| Crystal | Space group | Method | Remark | Highest Γ-point phonon frequency [cm^-1] |
|---|---|---|---|---|
| SrLu₂O₄ | Pnma, orthorhombic | ML-r2SCAN meta-GGA | without LO-TO splitting | 624 |